Surrogate-model predictions

## HfO2, Ru atom at an interstitial site in the +2 charge state, monoclinic
ML-r2SCAN results
rate-limiting migration barrier: 3.5 eV

## C in Fd-3m, Zr migration by the vacancy mechanism, diamond-cubic, on C's site, paired with a vacancy of C, charge +2
ML-estimated r2SCAN results
migration barrier: 9.1 eV

## SiC in P63mc, Fe migration by the interstitial mechanism, 4H, charge +3
ML-estimated r2SCAN results
migration barrier: 2.56 eV

## ZrO2 in P42/nmc, interstitially diffusing Ta carrying total charge +2, tetragonal
estimated r2SCAN results
migration barrier: 1.95 eV

## AlAs in F-43m, mobile interstitial S with charge 0, zinc-blende
ML-estimated r2SCAN results
kinetic barrier to long-range diffusion: 1.08 eV

## Ge in Fd-3m, +3 state of diffusing Cr interstitials, diamond-cubic
ML-estimated r2SCAN results
migration barrier: 0.97 eV

## CaF2 in Fm-3m, Au migration by the interstitial mechanism, fluorite-type, charge -1
surrogate r2SCAN results
migration barrier: 1.08 eV